Formula & Method & Remark & Result \\
\hline
indium phosphide (110) (F$\bar{4}$3m) with a niobium nitride (100) (Fm$\bar{3}$m) overlayer & ML-r²SCAN+rVV10 & this method failed a lab check & work of separation 1.13 J/m2 \\
BaHf0.75Ge0.25O3/KTaO3 on SrTiO3(001) & an ML model of a dielectric-dependent hybrid + SOC & this method failed a lab check & barrier height for electrons going from BaHf$_{0.75}$Ge$_{0.25}$O$_3$ to KTaO$_3$ -2.22 eV \\